Output of a DFT surrogate (not calculations)

We ran ML-r²SCAN on La6RuRhIr2 (R3) and found that its D(E_F) is 0.490 per eV per atom.
When the magnesium palladium arsenide MgPd₃As (C2/m, no. 12) is calculated with ML-r²SCAN, the elastic anisotropy (universal index) is 1.16.
We ran ML-r²SCAN on La₂Ge₃N₄ (P4̄2₁m, no. 113) and found that its density of states effective mass for electrons is 0.92 m₀.
When intermetallic FrLi₂Bi (Pmmn, no. 59) is calculated with ML-r²SCAN+rVV10, the mean acoustic wave velocity is 1.49 km/s.
When Ag2Bi5 (I4/mmm) is calculated with ML-r²SCAN, the Im ε_inter at ħω = 5 eV is 3.94.
When the scandium titanium oxide Sc₂TiO₅ (Pnma, no. 62) is calculated with ML-r²SCAN, the average phonon frequency is 378 cm^-1.
When Co2SnAs (Cmcm) is calculated with ML-r²SCAN+rVV10, the Im ε_inter at ħω = 0.5 eV is 35.8.
When Mg3Sc3Ti2Al6Ga3 (Imm2) is calculated with ML-r²SCAN, the second-order elastic constant C33 is 164 GPa.
We ran ML-r²SCAN on Zr3Ba2Al7 (R-3m) and found that its ρλ product along the least favorable axis is 41.6 ×10⁻¹⁶ Ω m².
When amorphous silicon potassium niobium oxide (Si₀.₆₈K₀.₁₈Nb₀.₁₄O₁.₈) is calculated with ML-r²SCAN+rVV10 (remark: a learned potential made the glass), the mean cation coordination number is 4.73.
We ran ML-r²SCAN on Zr₅SbBi₃ (P6₃/mcm, no. 193) and found that its ω_p,max is 3.28 eV.
When a (100) slab of titanium(IV) telluride (Pa3̄, no. 205) is calculated with ML-r²SCAN, the average surface stress (f_xx + f_yy)/2 (positive in tension) is 1.08 N/m.
When Ca₂AgBSe₄ (P2/m, no. 10) is calculated with ML-r²SCAN+rVV10 shifted to the HSE06 gap, the predicted blueshift of the absorption onset from the bandgap is 0.740 eV.
We ran ML-r²SCAN+rVV10 on the rubidium osmium oxide Rb₂OsO₃ (P6₃/m, no. 176) and found that its atomization energy per atom is 4.59 eV per atom.
We ran ML-HSE on a Te-on-Mo antisite defect (Te_{Mo}) in molybdenum(IV) telluride (P6₃/mmc, no. 194) (remark: further charges may be stable) and found that its donor ionization energy (0/+1) is 0.87 eV.
We ran ML-r²SCAN on Nd3Gd3S4OF8 (Pm) and found that its shear wave velocity is 2.69 km/s.
We ran ML-r²SCAN on YRh₂B₂C (I4/mmm, no. 139) and found that its vibrational Helmholtz energy A_vib at 100 K is 63.8 meV atom⁻¹.
We ran ML-r²SCAN on intermetallic Zr₁₂AgTi₃ (P4/mmm, no. 123) and found that its lowest plasma frequency ω_p is 2.48 eV.
We ran ML-r²SCAN+U on the iron titanium oxide FeTi₃O₈ (Immm, no. 71) (evaluated at temperature T = 300 K) and found that its constant-volume volumetric heat capacity ρc_v is 3.00 MJ/(m³ K).
We ran ML-r²SCAN+rVV10 on VSbS₄ (P2/m, no. 10) and found that its RMS Fermi velocity is 1.92 ×10⁵ m/s.
We ran ML-r²SCAN on the barium nickel sulfide Ba₂NiS₃ (Pnma, no. 62) and found that its hydrostatic bulk modulus is 50 GPa.
We ran ML-r²SCAN on intermetallic Na₃NiAg₂Pd₁₄ (I4̄3m, no. 217) and found that its optical reflectivity R at 633 nm is 63.9 %.
When cesium hydrogen sulfide (P2₁/m, no. 11) is calculated with ML-r²SCAN+rVV10, the vibrational Helmholtz energy A_vib at 50 K is 81.4 meV atom⁻¹.
We ran ML-r²SCAN on the lanthanum palladium iridium arsenide LaPdIrAs₂ (P4/nmm, no. 129) and found that its dip reflectance is 34.8 %.
When the rubidium magnesium fluoride Rb₃MgF₆ (I4/m, no. 87) is calculated with ML-r²SCAN, the specific heat c_v at 298 K is 0.575 J g⁻¹ K⁻¹.
We ran ML-r²SCAN on intermetallic MgTi₄Cu₃Ni₄ (P4/nmm, no. 129) and found that its imaginary part of the dielectric function at 633 nm is 23.3.
When Y₃Si₂Se (P3̄m1, no. 164) is calculated with ML-r²SCAN, the ħω_p (intraband, unscreened) is 3.16 eV.
We ran ML-r²SCAN on CeSb₂Ge₂ (P3̄m1, no. 164) and found that its magnetic moment per atom is 0.000 μB/atom.
When Rb₂TeO₃(SeO₃) (Pnma, no. 62) is calculated with ML-r²SCAN, the vibrational Helmholtz energy A_vib at 50 K is 56.1 meV atom⁻¹.
We ran ML-HSE on PrPO₃ (P2₁/c, no. 14) (remark: 4f levels left out) and found that its predicted E_g^SOC is 4.74 eV.
We ran ML-r²SCAN on Y₃RhAl₃SnSi (P6̄, no. 174) and found that its predicted E_g^SOC is 0.00 eV.
When the barium silver vanadium sulfide BaAgVS₄ (P2₁/m, no. 11) is calculated with ML-r²SCAN+rVV10, the second-order elastic constant C66 is 12.7 GPa.